1. Sr3SnO (Pm-3m), interstitial O (O_{i}) diffusion, path: the easiest: ML-r²SCAN+rVV10 on a learned potential's paths migration energy ΔEm 0.5 eV
2. AgAlSe2 (I-42d), interstitial Ag (Ag_{i}) diffusion, ion charge: 1, path: the easiest: ML-HSE06 on a learned potential's paths migration energy ΔEm 0.0 eV
3. ZrZnAl2 (P4/mmm), migration of the Zr vacancy, path: the easiest: ML-r²SCAN on a learned potential's paths migration energy ΔEm 2.9 eV
4. Ba2Li2Ge7O18 (P-4b2), migration of the Ba vacancy, ion charge: 2, path: the easiest: ML-r²SCAN on a learned potential's paths migration energy ΔEm 1.4 eV
5. Ga3BAs4 (P-43m), interstitial B (B_{i}) diffusion, ion charge: 3, path: the easiest: ML-r²SCAN on a learned potential's paths migration energy ΔEm 1.0 eV
6. BiHfVO6 (P2_12_12), migration of the vanadium vacancy, ion charge: 2, path: the easiest: ML-r²SCAN on a learned potential's paths migration energy ΔEm 2.3 eV
7. GaInAs2 (P-4m2), In migration by the interstitial mechanism, charge: 3, path: the easiest: ML-HSE06 on a learned potential's paths migration energy ΔEm 0.8 eV
8. AgNi2SnTe2 (Cmmm), interstitial Ni (Ni_{i}) diffusion, ion charge: 2, path: the easiest: ML-HSE06 on a learned potential's paths migration energy ΔEm 0.7 eV
9. YBe (Cmcm), migration of the Be vacancy, path: the easiest: ML-r²SCAN on a learned potential's paths migration energy ΔEm 0.8 eV
10. LaP7 (P21/c), P migration by the interstitial mechanism, charge: 3, path: the easiest: ML-HSE06 on a learned potential's paths migration energy ΔEm 0.8 eV
11. Ti2SnS6 (P-31m), interstitial S (S_{i}) diffusion, path: the easiest: ML-r²SCAN on a learned potential's paths migration energy ΔEm 0.7 eV
12. CuIn2O4 (Fd-3m), migration of the Cu vacancy, ion charge: 2, path: the easiest: ML-r²SCAN on a learned potential's paths migration energy ΔEm 1.0 eV
13. Ba4Pt14O23 (Cmmm), O migration by the vacancy mechanism, path: the easiest: ML-r²SCAN on a learned potential's paths migration energy ΔEm 1.9 eV
14. NaBaScF6 (P-31c), interstitial Na (Na_{i}) diffusion, ion charge: 2, path: the easiest: ML-HSE06 on a learned potential's paths migration energy ΔEm 0.5 eV
15. Y3NiAlTe7 (P63), Te migration by the vacancy mechanism, charge: -2, path: the easiest: ML-r²SCAN on a learned potential's paths migration energy ΔEm 1.1 eV
16. Ni3In4 (C2/m), migration of the Ni vacancy, path: the easiest: ML-r²SCAN on a learned potential's paths migration energy ΔEm 1.2 eV
17. ZnAl14P16 (I-42m), interstitial P (P_{i}) diffusion, path: the easiest: ML-r²SCAN+rVV10 on a learned potential's paths migration energy ΔEm 0.9 eV
18. SrBiBSe4 (C2/m), Sr migration by the vacancy mechanism, charge: 2, path: the easiest: ML-HSE06 on a learned potential's paths migration energy ΔEm 0.8 eV
19. AgAlTi2O6 (R-3), interstitial Ag (Ag_{i}) diffusion, ion charge: 1, path: the easiest: ML-r²SCAN on a learned potential's paths migration energy ΔEm 0.5 eV
20. HoSbTe3 (P2/m), migration of the Ho vacancy, ion charge: 3, path: the easiest: ML-r²SCAN+rVV10 on a learned potential's paths migration energy ΔEm 1.6 eV
21. Ga4SbP3 (P-43m), interstitial Ga (Ga_{i}) diffusion, ion charge: 3, path: the easiest: ML-HSE06 on a learned potential's paths migration energy ΔEm 0.7 eV
22. Al3Ga15B2N20 (P2_1), migration of the Al vacancy, ion charge: 3, path: the easiest: ML-r²SCAN on a learned potential's paths migration energy ΔEm 3.0 eV
23. Ra2LuNpO6 (Fm-3m), migration of the O vacancy, ion charge: -2, path: the easiest: ML-HSE06 on a learned potential's paths migration energy ΔEm 0.7 eV
24. PbSnPo2 (P4/mmm), migration of the Po vacancy, ion charge: -2, path: the easiest: ML-r²SCAN+rVV10 on a learned potential's paths migration energy ΔEm 0.9 eV
25. K5Ti3ON5 (C2), O migration by the vacancy mechanism, charge: -2, path: the easiest: ML-HSE06 on a learned potential's paths migration energy ΔEm 1.5 eV
26. CoSn8P6Pt5 (P-1), migration of the P vacancy, path: the easiest: ML-r²SCAN on a learned potential's paths migration energy ΔEm 1.8 eV
27. Mg3Cu2 (P4132), Mg migration by the interstitial mechanism, path: the easiest: ML-r²SCAN on a learned potential's paths migration energy ΔEm 0.1 eV
28. Hf3SiO8 (I-42m), migration of the Hf vacancy, ion charge: -1, path: the easiest: ML-r²SCAN+rVV10 on a learned potential's paths migration energy ΔEm 2.9 eV
29. Bi2S3 (R-3m), S migration by the interstitial mechanism, path: the easiest: ML-r²SCAN+rVV10 on a learned potential's paths migration energy ΔEm 0.7 eV
30. CoIn7V8O28 (P1), interstitial vanadium diffusion, ion charge: 2, path: the easiest: ML-r²SCAN+U on a learned potential's paths migration energy ΔEm 1.3 eV
31. Mg3AlIn3P6 (P2_1/c), interstitial In (In_{i}) diffusion, ion charge: 3, path: the easiest: ML-r²SCAN+rVV10 on a learned potential's paths migration energy ΔEm 0.7 eV
32. La2Zn3P4 (Pmn2_1), migration of the La vacancy, ion charge: 3, path: the easiest: ML-HSE06 on a learned potential's paths migration energy ΔEm 1.7 eV